Sb(0001) deposited on B-terminated rhombohedral MoB2-structured MoB2(0001) | ML-r²SCAN+rVV10 (remark: this method failed a lab check) | work of separation W_sep 0.85 J m-2